Surrogate-model predictions

## monoclinic Ga2O3, nearest-neighbor pair of a nickel atom at an interstitial site and an extra, interstitial lithium atom
ML-predicted HSE06 results
remark: shallow levels aren't counted
thermodynamic charge transition level (+3/+2) from the valence band: 2.15 eV

## hexagonal La2O3, nearest-neighbor pair of a chromium atom at an interstitial site and a silver atom occupying a lanthanum site
ML-HSE06 results
Fermi-level-dependent binding energy at mid-gap: 1.49 eV

## zinc-blende AlAs, nearest-neighbour configuration of an extra N atom between lattice sites and the Cl_As substitutional defect
ML-predicted HSE06 results
Fermi-level-dependent binding energy at mid-gap: 1.77 eV

## zinc-blende ZnS, mobile interstitial Pd [0]
surrogate HSE06 results
migration barrier: 0.64 eV

## monoclinic ZrO2, iodine replacing an oxygen atom paired with tungsten in place of one zirconium atom
estimated HSE06 results
energy released by the reaction I_O(-1) + W_Zr(0) → I_O–W_Zr(-1): 1.12 eV

## GeO2 (P42/mnm), P migration by the interstitial mechanism, rutile, charge -1
ML-estimated r2SCAN results
migration enthalpy: 1.51 eV

## beta-Si3N4, substitutional C on the Si sublattice next to Ca replacing a Si atom
estimated HSE06 results
remark: shallow levels aren't counted
thermodynamic charge transition level (-1/-2) from the valence band: 2.19 eV

## YF3 (Pnma), interstitial selenium diffusion, orthorhombic, charge -2
ML-predicted HSE06 results
migration energy: 1.06 eV

## 4H-SiC (P63mc), Te on the C site next to Ti in place of one Si atom
estimated HSE06 results
remark: shallow levels aren't counted
energy of the +2/+1 transition below the conduction band bottom: 1.23 eV

## TiC, As(Ti) diffusing via V(Ti), rock-salt
ML-r2SCAN results
migration barrier: 4.87 eV

## bixbyite In2O3, O substituting for In paired with interstitial Na
ML-predicted HSE06 results
remark: shallow levels aren't counted
E_C − ε(+1/0): 0.81 eV

## MgO (Fm-3m), La in place of one Mg atom beside an In_Mg substitution
surrogate HSE06 results
binding energy (attraction positive) for In_Mg(0) + La_Mg(+1) + e⁻ → In_Mg–La_Mg(0): 0.45 eV